At the ML-r²SCAN+rVV10 level, a fcc Pd (100)/CrB-type NiB (010) junction, lattice match 2 shows a contact potential of -0.03 eV.
According to ML-r²SCAN+rVV10, a L12 NbIr3 (100)/hexagonal Ru (0001) junction has a contact potential of -0.06 eV.
According to ML-r²SCAN+rVV10, a hexagonal Zr5Al3C (0001)/orthorhombic Ni3B (010) junction has a contact potential of -0.83 eV.
According to ML-r²SCAN+rVV10, a cubic Nb3Pt (100)/bcc W (110) junction, lattice match 3 has a contact potential of -0.73 eV.
At the ML-r²SCAN+rVV10 level, a tetragonal CuAl2 (101)/rock-salt TbAs (100) junction shows a contact potential of 0.65 eV.
According to ML-r²SCAN+rVV10, a cubic ScAl3 (110)/hexagonal WC (10-10) junction has a contact potential of -1.67 eV.
At the ML-r²SCAN+rVV10 level, a tetragonal ZrAl3 (001)/hexagonal Hf (0001) junction shows a contact potential of -0.31 eV.
At the ML-r²SCAN+rVV10 level, a bcc Li (110)/hexagonal Ru2B3 (10-10) junction shows a contact potential of -1.91 eV.
At the ML-r²SCAN+rVV10 level, R32 Ni3S2(10-11) on P-6m2 WN(10-12) shows a contact potential of 0.39 eV.
At the ML-r²SCAN+rVV10 level, P63/mmc Be(10-10) on Fm-3m TiN(100) shows a contact potential of 1.83 eV.
According to ML-r²SCAN+rVV10, a C15 YNi2 (111)/orthorhombic V3B4 (001) junction has a contact potential of -0.57 eV.
According to ML-r²SCAN+rVV10, a bcc Na (110)/α-MoB (001) junction has a contact potential of -1.78 eV.
At the ML-r²SCAN+rVV10 level, a cubic TmMg (110)/fcc Au (111) junction shows a contact potential of -1.40 eV.
According to ML-r²SCAN+rVV10, a tetragonal HfSiS (001)/trigonal Ni2In3 (0001) junction has a contact potential of 0.41 eV.
At the ML-r²SCAN+rVV10 level, a bcc Na (110)/cubic YPt3 (100) junction shows a contact potential of -2.35 eV.
At the ML-r²SCAN+rVV10 level, Im-3m Li(110) on Cmmm Nb5B6(010) shows a contact potential of -1.01 eV.
At the ML-r²SCAN+rVV10 level, a tetragonal Hf3Te2 (001)/D03 Fe3Al (100) junction shows a contact potential of 0.10 eV.
At the ML-r²SCAN+rVV10 level, a bcc W (110)/Heusler Co2FeSi (100) junction shows a contact potential of 0.64 eV.
According to ML-r²SCAN+rVV10, a L12 Ni3Si (111)/tetragonal Sr2Nb5O9 (001) junction has a contact potential of 2.40 eV.
At the ML-r²SCAN+rVV10 level, Pm-3m TaIr3(100) on P-6m2 WC(10-11) shows a contact potential of 0.80 eV.
At the ML-r²SCAN+rVV10 level, a γ′-Cu3Al (100)/orthorhombic HfSi2 (010) junction shows a contact potential of 0.54 eV.
According to ML-r²SCAN+rVV10, a body-centered tetragonal In (001)/orthorhombic PtGe2 (101) junction has a contact potential of -0.63 eV.
According to ML-r²SCAN+rVV10, a cubic YPd3 (110)/B2 PrMg (111) junction, lattice match 3 has a contact potential of 1.84 eV.
At the ML-r²SCAN+rVV10 level, a bcc Li (110)/cubic ScAs (100) junction shows a contact potential of -1.06 eV.